In place of calculations or measurements, all entries below give a machine-learned model's estimate of what the named method would yield. Some random noise has been added.

With exchange and correlation described by estimated r2SCAN, the segregation energy (best interface site versus semiconductor bulk, negative values favour pile-up) for one C atom in place of a host Si atom at the VN (rock salt)/Si(111) interface (remark: an idealized interface) is -0.5 eV.
Entry for the Ca(111)/C-terminated WC(0001) interface with 8.4 Cl atoms per square nanometre (remark: this method has passed no lab check, and failed one on pairs that react): estimated r²SCAN+rVV10 relaxed separation energy per unit area = 3.9 J m-2.
Result for the Bi(0001)-on-corundum-type Al2O3(0001) interface carrying H at a coverage of 1.71 ML (remark: this method failed a lab check: a work of adhesion's change between two substrates), estimated r²SCAN+rVV10 level, relaxed adhesion energy (work per area to split the interface, minimized over which surface keeps the impurity): 0.4 J m-2.
We report the estimated r²SCAN+rVV10 work of separation for the Ti(0001)/WC-terminated W2C(110) interface with an amount of Al equivalent to 2/3 ML (remark: this method has passed no lab check, and failed one on pairs that react) as 4.5 J m-2.
